Machine-learning estimates, not calculations

The Bi_Ge-Te_Ge complex in germanium was studied in ML-estimated HSE06 (remark: shallow levels aren't counted), where its +3/+1 thermodynamic level (from VBM) equals 0.24 eV.